At the ML-DFT-r2SCAN level, a dilute solid solution of copper in α-Ta shows a heat of solution with respect to the pure elemental solute of 0.69 eV.
At the ML-DFT-r2SCAN level, a dilute solid solution of rhodium in Co [Im-3m, #229] shows a heat of solution with respect to the pure elemental solute of 0.29 eV.
According to ML-r2SCAN+rVV10, a dilute Si solute in P [R-3m] has a heat of solution with respect to the pure elemental solute of 0.51 eV.
At the ML-DFT-r2SCAN level, a dilute P solute in Pt [Fm-3m] shows a heat of solution with respect to the pure elemental solute of 0.37 eV.
According to ML-DFT-r2SCAN, a dilute solid solution of aluminum in Ga [P63/mmc, #194] has a heat of solution with respect to the pure elemental solute of 0.27 eV.
According to ML-DFT-r2SCAN, a dilute solid solution of bismuth in fcc Rh has a heat of solution with respect to the pure elemental solute of 0.99 eV.
At the ML-DFT-r2SCAN level, a dilute Mn solute in Cr [Im-3m] shows a heat of solution with respect to the pure elemental solute of 0.26 eV.